Properties predicted by machine learning for real and hypothetical materials

triclinic C<sub>12</sub>H<sub>18</sub>Cl<sub>2</sub>N<sub>2</sub>O<sub>2</sub> (#2) / ML-r2SCAN+rVV10 / minimum lattice thermal conductivity κ<sub>min</sub> 1.02 W m-1 K-1
cubic FeC (#216) / ML-r2SCAN meta-GGA (remark: probably metallic, and in good metals electrons carry most of the heat) / minimum lattice thermal conductivity κ<sub>min</sub> 1.74 W m-1 K-1
orthorhombic Pt<sub>5</sub>Si (#65) / ML-r2SCAN meta-GGA (remark: probably metallic, and in good metals electrons carry most of the heat) / minimum lattice thermal conductivity κ<sub>min</sub> 0.689 W m-1 K-1
rhombohedral K<sub>2</sub>LiAlH<sub>6</sub> (#166) / ML-r2SCAN meta-GGA / minimum lattice thermal conductivity κ<sub>min</sub> 1.47 W m-1 K-1
tetragonal MgPtIr<sub>2</sub> (#123) / ML-r2SCAN meta-GGA (remark: probably metallic, and in good metals electrons carry most of the heat) / minimum lattice thermal conductivity κ<sub>min</sub> 0.93 W m-1 K-1
cubic TaNiCu<sub>6</sub> (#221) / ML-r2SCAN meta-GGA (remark: probably metallic, and in good metals electrons carry most of the heat) / minimum lattice thermal conductivity κ<sub>min</sub> 1.03 W m-1 K-1
BaAlGeCl (P4/nmm) / ML-r2SCAN meta-GGA (remark: probably metallic, and in good metals electrons carry most of the heat) / minimum lattice thermal conductivity κ<sub>min</sub> 0.558 W m-1 K-1
CaRu2Cu2C (P4/mmm) / ML-r2SCAN meta-GGA (remark: probably metallic, and in good metals electrons carry most of the heat) / minimum lattice thermal conductivity κ<sub>min</sub> 1.16 W m-1 K-1